Values estimated by a neural network (not calculations).

Task: estimate the ML-r²SCAN+rVV10 result for glassy TiO2–Al2O3–SnO2 (70.6 mol% TiO2, 17.6 mol% Al2O3, 11.8 mol% SnO2) (remark: a learned potential made the glass).
Answer: per-atom formation energy -3.13 eV per atom